Surrogate-model predictions for real and hypothetical materials (not calculations)

Within ML-r2SCAN, Ag<sub>2</sub>CuMg<sub>3</sub>Y<sub>3</sub> [P-62m, No. 189] is found to have a second-order elastic constant C<sub>13</sub> of 59 GPa.

AuBiCa [Cmcm, No. 63] was studied in ML-r2SCAN, where its second-order elastic constant C<sub>13</sub> equals 39 GPa.